# Surrogate-model predictions for known or invented materials

1. Ta4Mg5O15 [C2/m]: ML-HSE06 formation energy -2.9 eV per atom